Estimates, from a fitted model

# ML-estimated fundamental band gap [electronvolts]; ML-estimated bulk modulus B [GPa]; ML-estimated coefficient of thermal conductivity [W/(m K)]; ML-estimated volume per atom [Å³]; ML-estimated Young's modulus [GPa]
SmBiS3: 1.07 62 0.69 23.7 73
Sc₂ZnTe₄ [#62]: 0.60 45.7 1.47 28.9 56
CuInLa₂Te₅: 0.82 46.7 0.77 29.9 58
Cu₂GeS₂Se: 1.44 74 1.55 19.56 77
NaCd₀.₃₃Sn₁.₆₇O₄: 3.57 131 3.90 12.41 142
FeSmTeSO: 0.90 68 1.60 19.53 87
Cs2ZnPb3S8: 1.87 22.2 0.57 29.2 29.6
Au₂Br₆N₂O₂₃: 2.70 18.8 1.31 15.27 27.2
B2Cl2O3Sn: 4.10 45.9 3.96 14.39 76
CoCuSO: 0.99 120 10.2 13.27 106
CsEuAs₀.₉₄Sb₀.₀₆S₃ [#14]: 1.74 24.0 0.82 29.5 32.0
Sc₂Sm₃K₃Ge₃Se₁₅: 1.76 30.5 0.81 27.4 41.3
Sr3P2S8: 3.49 38.4 1.27 24.3 48.7
H₀.₀₂Li₁.₉₈HfTeO₆: 4.06 131 4.05 10.64 211
LiClO₃ [#14]: 8.10 26.5 1.74 12.77 37.4
KBaLu6AsS13: 2.15 60 1.10 23.5 71